Machine-learning estimates, not calculations

crystal & method & remark & work of separation W$_{sep}$ [J m-2] \\
\hline
trimolybdenum silicide (111)/hexagonal molybdenum ditelluride (0001) & estimated r2SCAN+rVV10 & this method failed a lab check: work of separation & 1.41 \\
molybdenum(100)/zirconium(10$\bar{1}$0) & estimated r2SCAN+rVV10 & - & 4.85 \\
VTc(110)/barium tritelluride (100) & estimated r2SCAN+rVV10 & this method failed a lab check: work of separation & 2.59 \\
CuPN$_2$(110)/copper antimony disulfide (001) & estimated r2SCAN+rVV10 & - & 1.03 \\
R-3m HgIn(10-14) on P6/mmm CoSn(20-21) & estimated r2SCAN+rVV10 & - & 1.74 \\
ScRh$_3$(100)/ScAlN$_2$(010) [wurtzite (10-10)] & estimated r2SCAN+rVV10 & this method failed a lab check: work of separation & 2.77 \\
platinum(001) coating on lithium carbonate (001) & estimated r2SCAN+rVV10 & this method failed a lab check: a work of adhesion's change between two substrates & 0.53 \\
molybdenum diphosphide (010)/strontium molybdate (101) & estimated r2SCAN+rVV10 & this method failed a lab check: work of separation & 0.35 \\
zirconium disilicide (010)/rubidium tetrafluoroaluminate (001) & estimated r2SCAN+rVV10 & this method failed a lab check: work of separation & 0.25 \\
Pm-3m ZrRh3(111) on I4/mmm In(110) & estimated r2SCAN+rVV10 & - & 2.98 \\
Mo$_2$GaC(10$\bar{1}$0)/boron subarsenide (10$\bar{1}$1) & estimated r2SCAN+rVV10 & this method failed a lab check: work of separation & 1.86 \\
sodium(100)/zirconium silicon selenide (001) & estimated r2SCAN+rVV10 & - & 0.8 \\
P63/mmc Hf3Al3C5(0001) on Im-3m Na(100) & estimated r2SCAN+rVV10 & - & 0.95 \\
KNdS$_2$(0001)/rubidium hexachlorotellurate (100) & estimated r2SCAN+rVV10 & - & 0.51 \\
titanium disilicide (021) [Cmcm]/tantalum monoboride (010) & estimated r2SCAN+rVV10 & - & 4.52 \\
Fm-3m MnO(100) on I4/mmm K2MgH4(001) & estimated r2SCAN+rVV10 & - & 0.53 \\
titanium silicon carbide (0001)/molybdenum disilicide (101) & estimated r2SCAN+rVV10 & - & 4.29 \\
YZn(111)/dicobalt silicide (101) & estimated r2SCAN+rVV10 & - & 3.58 \\
Pt$_5$Se$_4$(001)/Mo$_3$Al$_2$C(100) & estimated r2SCAN+rVV10 & - & 2.46 \\
LaRu$_2$(111)/gallium fluoride (0001) & estimated r2SCAN+rVV10 & this method failed a lab check: work of separation & 3.23 \\
cobalt triantimonide (110)/boron phosphide (110) & estimated r2SCAN+rVV10 & - & 1.77 \\
antimony(0001) coating on TaN-terminated ditantalum nitride (10$\bar{1}$1) & estimated r2SCAN+rVV10 & this method has passed no lab check, and failed one on pairs that react & 1.48 \\
nickel monoboride (010)/YbPd(110) & estimated r2SCAN+rVV10 & - & 2.74 \\
palladium monogermanide (101)/ScAuSn(110) & estimated r2SCAN+rVV10 & this method failed a lab check: work of separation & 2.22 \\